Estimates for ideal, clean interfaces

formula, theory, remark, work of separation per unit area [J m⁻²]
Mo3Si(100) (Pm-3n)/MgWO4(010) (P2/c) interface, ML-r2SCAN+rVV10, this method failed a lab check: work of separation, 1.28
HfO2(110) (Fm-3m)/CsS(010) (Immm) interface, ML-r2SCAN+rVV10, -, 0.59
I4/mmm NbPd3(112) on P63/mmc C(0001), ML-r2SCAN+rVV10, -, 0.68
Ca4P2O(001) (I4/mmm)/Bi2Te2Se(0001) (R-3m) interface, ML-r2SCAN+rVV10, -, 0.46
Cu3Au(110) (Pm-3m)/Hf2Te(100) (C2/m) interface, ML-r2SCAN+rVV10, -, 2.23
Zr3Te(100) (I-4)/Rb2HgO2(001) (I4/mmm) interface, ML-r2SCAN+rVV10, this method failed a lab check: work of separation, 1.53
Ti3AlC2(0001) (P6_3/mmc)/Rh(111) (Fm-3m) interface, ML-r2SCAN+rVV10, -, 5.91
Fm-3m PrH2(111) on C2/m Ni3Sn4(100), ML-r2SCAN+rVV10, -, 2.13
Ta2B(101) (I4/mcm)/BaO(100) (Fm-3m) interface, ML-r2SCAN+rVV10, this method failed a lab check: work of separation, 2.03
CrB(111) (Cmcm)/RbBr(100) (Fm-3m) interface, ML-r2SCAN+rVV10, this method failed a lab check: work of separation, 0.4
Ho(0001) (P6_3/mmc)/HfO2(001) (P4_2/nmc) interface, ML-r2SCAN+rVV10, this method failed a lab check: work of separation, 2.19
K2O(110) (Fm-3m)/KCl(100) (Fm-3m) interface, ML-r2SCAN+rVV10, -, 0.43